amorphous aluminum silicon boron oxynitride (Si/(Al+Si+B) = 0.2, B/(Al+Si+B) = 0.08, N/(N+O) = 0.47) / ML-r²SCAN (remark: a learned potential made the glass) / static relative permittivity: 8.7